| Compound | Symmetry | Case | Functional | Remark | (0/−1) thermodynamic transition level above the valence band edge [eV] |
|---|---|---|---|---|---|
| GaAlAs2 | R3m, rhombohedral | Si_As | ML-HSE06 | further charges may be stable | 0.08 |
| SiSnC2 | P-1 | V on Sn's site | ML-r²SCAN with HSE06 band edges | further charges may be stable | 1.63 |